According to ML-r²SCAN+rVV10, the (110) face of monoclinic InAlBe₃Ge₃As₈ (P2, #3) has a specific surface energy of 0.95 J m-2.
According to ML-r2SCAN, orthorhombic Pt₃Pd₃Co₂ (Pmmm, #47) has a shear modulus of 82 GPa.
At the ML-r²SCAN+D4 level, trigonal AsS₂ (P3̄m1, #164) shows a formation energy of 0.04 eV/atom.
According to ML-PBEsol, cubic Co₇Hf₄Si₆ (Im3̄m, #229) has an estimated bandgap of 0.00 eV.
According to ML-HSE06 + spin-orbit coupling, In0.3125Ga0.6875As/Al0.5625Ga0.4375As0.6875Sb0.3125 on In0.625Al0.375As(001) (remark: this method failed a lab check) has a valence band lineup (first layer measured from the second layer) of 0.02 eV.
At the ML-r²SCAN+rVV10 level, tetragonal NbRb₃K₂Te₅I₇ (I4mm, #107) shows a valence-band hole effective mass of 2.75 m₀.
At the ML-r²SCAN+rVV10 level, the (112̄2) face of hexagonal AgLa₃O₅ (P6₃/mcm, #193) shows a specific surface energy of 0.98 J m-2.
According to ML-r²SCAN+rVV10, trigonal La₂SiBr₂ (P3̄m1, #164) has a valence-band hole effective mass of 1.72 m₀.
According to ML-HSE06 + spin-orbit coupling, the InAs–Ga₀.₉₃₇₅In₀.₀₆₂₅Sb heterointerface, pseudomorphic on AlAs₀.₃₇₅Sb₀.₆₂₅(001) (remark: this method failed a lab check) has a conduction band lineup (second layer measured from the first layer) of 0.94 eV.
At the ML-r²SCAN with HSE06 band edges level, As on Sn's site in ZrSn15S32 (R-3m) (in the growth that favours it most) (remark: further charges may be stable) shows a formation energy (EF = Eg/2) of 0.58 eV.
According to an ML model of a dielectric-dependent hybrid + spin-orbit coupling, the Pb₀.₅Ca₀.₅SnO₃–Ag₀.₅Na₀.₅TaO₃ heterointerface, pseudomorphic on SrTiO₃(001) (remark: this method failed a lab check) has a conduction band lineup (second layer measured from the first layer) of -0.43 eV.
According to ML-r2SCAN, amorphous Te₃₄Ge₃₀Si₂₇Se₉ (remark: a learned potential made the glass) has a static dielectric constant of 16.9.
At the ML-r²SCAN with HSE06's shift level, amorphous SiO₂-BaO-TiO₂-B₂O₃ (26.3 mol% BaO, 11.6 mol% TiO₂ and 5.3 mol% B₂O₃, balance SiO₂) (remark: a learned potential made the glass; this method failed a lab check) shows an estimated Tauc-plot optical bandgap of 4.58 eV.
At the ML-r²SCAN+rVV10 on a learned potential's paths level, selenium vacancy diffusion in rhombohedral Bi₂Te₂Se (R3̄m, #166) (ion charge: -2, path: the easiest) shows an activation barrier for hopping of 1.57 eV.
According to ML-r²SCAN+U, monoclinic MoK₂F₅ (C2/c, #15) has a valence-band hole effective mass of 24.4 m₀.
According to ML-PBEsol, Hf2CaO (P63/mmc) has a resistivity ρ at 300 K of 45.1 μΩ·cm.